Approximate values from a learned model for known or invented materials (not first-principles results):

Crystal, Space group, Case, Functional, Remark, Result
P6₃/mmc Ru(0001)/P6₃/mmc SrAgP(0001), -, -, ML-r2SCAN+rVV10 with HSE06 band edges, this method failed a lab check, electron barrier 1.01 eV
Cr4 Cu1 K1 S8, P1, -, ML-r2SCAN meta-GGA, -, resistivity at 300 K 165 μΩ cm
Al2 Bi1 Sr6, Immm, -, ML-r2SCAN meta-GGA, -, plasma frequency 1.57 eV
monolayer ZrSe2 on TiC(100), -, -, ML-r2SCAN+rVV10 with HSE06 band edges, this method failed a lab check, electron barrier 0.25 eV
Fm3̄m SrF₂(110) on P4̄3m Cu₃TaSe₄(100), -, -, ML-r2SCAN+rVV10 with HSE06 band edges, -, valence offset (film less substrate) -3.83 eV
Al1 P3 Sr3, Cmce, Ti-on-Al substitution, ML-HSE06 hybrid DFT, further charges may be stable, transition level above valence band (+1/0) 1.24 eV
Mg4 Pd4 Sc1 Ti2, F4̄3m, -, ML-r2SCAN meta-GGA, -, predicted band gap 0.00 eV
NaSn2As3, Cmc21, "(310) surface, from the bulk band edges", ML-HSE06 hybrid DFT, -, ionization potential 4.86 eV
a-Nd₀.₆Tm₀.₄O₁.₂₉N₀.₁₄/1L WSe₂ stack, -, -, ML-r2SCAN with hybrid band edges, a learned potential made the glass; this method failed a lab check; 4f levels left out, electron barrier 2.65 eV
Ni3Ge on ZnS(001), -, -, ML-r2SCAN with HSE06 band edges, this method failed a lab check, electron barrier 1.37 eV
bilayer of SnSeS, -, -, ML-r2SCAN+rVV10, this method failed a lab check, work of separation 0.250 J/m²
Bi3 O7 Ta1, P1̄, "neutral Ta vacancy, Ta-rich regime", ML-r2SCAN meta-GGA, -, formation energy 14.39 eV
Nb4 O15 Sr5, P3̄c1, -, ML-r2SCAN meta-GGA, without LO-TO splitting, highest zone-center phonon frequency 862 cm⁻¹
MgZn3Si4P8, Cc, -, ML-HSEsol, -, static dielectric constant 10.4
NaNd2RuO6, P21/c, -, ML-r2SCAN meta-GGA, -, mean electron effective mass 5.2 electron masses
SrMg4Pd2, P42/mnm, "neutral Pd vacancy, Pd-rich", ML-r2SCAN meta-GGA, -, formation energy 1.89 eV
NbNi3 on F-terminated diamond(111), -, -, ML-r2SCAN meta-GGA, -, interface energy -3.17 J/m²
Au(110)/1L MoSSe (Se side down) contact, -, -, ML-r2SCAN+rVV10, -, unrelaxed work of separation 0.79 J/m²
junction between BiSc₀.₇₅In₀.₂₅O₃ and Ba₀.₅Sr₀.₅Hf₀.₂₅Ti₀.₇₅O₃ on a (001) SrZr₀.₅Ti₀.₅O₃ substrate, -, -, an ML model of a dielectric-dependent hybrid+SOC, this method failed a lab check, hole barrier from the first layer into the second 0.71 eV
amorphous Se₀.₅₄Te₀.₂₁Si₀.₁₄As₀.₁₁, -, -, an ML model of a learned potential, -, density 4.08 g/cm³
La2 Ni1 Pd2 Sr1, Amm2, -, ML-r2SCAN meta-GGA, -, bulk modulus 57 GPa
Zr3N2, R-3c, (10-10) surface, ML-r2SCAN meta-GGA, -, surface energy 2.29 J/m²
Mn3 Se1, C2/m, -, ML-r2SCAN meta-GGA, -, bulk modulus 43.1 GPa
C3 Hf4 Pd1(0001) surface, R3̄m, -, ML-r2SCAN meta-GGA, -, surface energy 1.77 J/m²
SrLaNi2, Amm2, -, ML-r2SCAN meta-GGA, -, shear modulus 16.3 GPa
Ag3 Sc3 Se8 Zr1, R3̄m, -, ML-r2SCAN meta-GGA, -, predicted band gap 1.04 eV
amorphous Te₀.₇₇Se₀.₁Si₀.₀₉Ga₀.₀₄, -, -, an ML model of a learned potential, -, density 5.19 g/cm³
ordered Mg₀.₈Cd₀.₂S, R3̄m, -, ML-r2SCAN and r2SCAN+rVV10, -, static dielectric constant 16.1
Ir(111)/1L MoSi₂N₄ contact, -, -, ML-r2SCAN+rVV10, -, unrelaxed work of separation 0.50 J/m²
Lu10 S19(001) surface, P4₂/n, -, ML-RPBE, -, adsorption energy of CH3 by RPBE 0.98 eV
amorphous silicon yttrium oxynitride (Si₀.₇₂Y₀.₂₈O₁.₁₅₃N₀.₄₇₁), -, -, an ML model of a learned potential, -, density 3.39 g/cm³
Al2 Ge1 Se1(011̄1) surface, R32, -, ML-r2SCAN meta-GGA, -, surface energy 0.67 J/m²